README: all listed values are machine-learned estimates of what the stated method would give and should not be cited as calculations or measurements. Some random noise has been added.

Evaluating the defect binding energy (pair and separate parts all uncharged, positive means bound) for the nearest-neighbour pair of an extra H atom between lattice sites and an interstitial O atom in MgO (Fm-3m) with ML-HSE06 gives about 4.6 eV.
Within the ML-r2SCAN+rVV10 approximation, the work of adhesion (energy per area to part the interface into relaxed surfaces, leaving the impurity where the energy is lower) for Cu(111) on orthorhombic perovskite-type LaScO3(100) with 1.3e15 F atoms per square centimetre trapped beneath the film (remark: this method failed a lab check: a work of adhesion's change between two substrates) takes the value 1.6 J/m².
With ML-HSE06, the interstitial-to-cluster binding energy for the Si4V complex in germanium after capturing an extra Na atom between lattice sites (remark: all defects neutral) is 1.6 eV.
Using ML-HSE06, we find that the neutral binding energy (referenced to the two isolated neutral defects, positive if pairing is favoured) for the first-neighbour pair formed by B occupying one Si site and a single Li interstitial in SiGe, ordered as zinc blende (the real alloy is random) is 1.31 eV.
ML-r2SCAN relaxed separation energy per unit area for the Ta(110)/TiN(001) (rock salt structure) stack with 11.2 F atoms per square nanometre between the layers (remark: not checked against measurements): about 0.66 J/m².
Applied to the nearest-neighbour pair of substitutional Br on the O site and As occupying one Zn site in ZnO (P63mc), ML-HSE06 gives the neutral-pair binding energy as -0.3 eV.
Note that the ML-r2SCAN segregation energy (final minus initial energy as the dopant leaves the semiconductor interior for the best interface site) for PtIn2 (relaxed from COD 9009697) on Si(001) with an extra Mo atom between lattice sites at the interface (remark: an idealized interface) is -2.5 eV.
ML-HSE06 puts the binding energy (separated minus paired, all defects neutral) for a single O vacancy with one P atom in place of a host Be atom as its nearest neighbour in wurtzite BeO at 1.9 eV.
The interface segregation energy (lowest-energy interface site minus semiconductor bulk site) obtained with ML-r2SCAN for ScGe on Si(110) with one Cl atom in an interstitial position at the interface (remark: an idealized interface) is about -3.1 eV.
The ML-HSE06 number for the defect-pair binding energy (all species neutral, positive for attraction) of the Ga_Si substitutional defect with one Pt atom in an interstitial position as its nearest neighbour in SiGe, ordered as zinc blende (the real alloy is random) is 1.0 eV.
The ML-r2SCAN data give the relaxed work of separation (impurity left on the energetically preferred surface) for Fe(110) on rock salt-type TiN(001) with Si at 1/3 monolayer coverage trapped beneath the film (remark: not checked against measurements) as 1.89 J/m2.
